Rough figures, taken from calculations and perturbed at random

Task: estimate the approximate HSE06 result for an As-vacancy complex in germanium.
Answer: binding energy E<sub>b</sub> (energy released on pairing) for (As<sub>Ge</sub>–Vac<sub>Ge</sub>)<sup>0</sup> from As<sub>Ge</sub><sup>+1</sup> + Vac<sub>Ge</sub><sup>-1</sup> 0.96 eV